Si$_{2}$LaGa(20$\bar{2}$1) slab (No. 194)
functional: ML-DFT-PBEsol
electron work function: 3.73 eV

BaLu$_{2}$O$_{4}$ (No. 62)
functional: ML-DFT-HSE06
electronic part of the relative permittivity (ε$_{el}$): 3.88

Cs$_{3}$In$_{2}$GaTe$_{6}$ (No. 140)
functional: ML-r²SCAN+rVV10
ΔH$_{f}$: -0.89 eV/atom

VB on GaSb(110)
functional: ML-DFT-r2SCAN
interface energy: 1.99 J/m2

Sc$_{5}$SiTe$_{5}$(2 0 $\bar{1}$) slab (No. 12)
functional: ML-RPBE
RPBE ΔE$_{ads}$(*H): 0.32 eV

PdTeSn (Imm2), (010) surface
functional: ML-DFT-r2SCAN
electron work function: 4.79 eV

ordered ZnTe$_{0.5}$Se$_{0.5}$(1 0 1) slab (No. 122)
functional: ML-DFT-r2SCAN
surface formation energy: 0.50 J/m2

AlIn$_{3}$Ga$_{4}$TeRu$_{3}$O$_{24}$ (No. 7)
functional: ML-DFT-HSE06
electronic part of the relative permittivity (ε$_{el}$): 6.08

a-Si$_{0.8}$Bi$_{0.16}$Ca$_{0.04}$O$_{0.901}$N$_{0.653}$
functional: ML-r²SCAN+rVV10
remark: a learned potential made the glass
ΔE$_{f}$: -1.95 eV/atom

KSb$_{0.5}$Ta$_{0.5}$O$_{3}$/SrHf$_{0.25}$Zr$_{0.75}$O$_{3}$ heterojunction, pseudomorphic on LaAl$_{0.25}$Sc$_{0.75}$O$_{3}$(001)
functional: an ML model of a dielectric-dependent hybrid + spin-orbit coupling
remark: this method failed a lab check
valence-band offset (KTa$_{0.5}$Sb$_{0.5}$O$_{3}$ minus SrZr$_{0.75}$Hf$_{0.25}$O$_{3}$): -0.08 eV

NaMgH$_{3}$ (No. 194)
functional: ML-DFT-r2SCAN
remark: without LO-TO splitting
ω$_{max}$(Γ): 1502 cm^-1

NiPd$_{2}$Te$_{2}$ (No. 11)
functional: ML-DFT-r2SCAN
estimated bandgap energy: 0.00 eV

La2CeMg2Co4F21 (P1)
functional: ML-r²SCAN+U and HSE06
ε(0): 8.9

ZrMo$_{7}$ (No. 123)
functional: ML-DFT-PBEsol
resistivity ρ at 300 K: 7.2 uOhm cm

ScNb$_{3}$O$_{6}$ (No. 193), V$_\text{Sc}^{×}$ defect, scandium chemical potential at its upper limit
functional: ML-DFT-r2SCAN
E$_{f}$: 6.35 eV

LiZr$_{2}$RhIrPtSn$_{2}$ (No. 156)
functional: ML-r²SCAN+rVV10
incompressibility: 161 GPa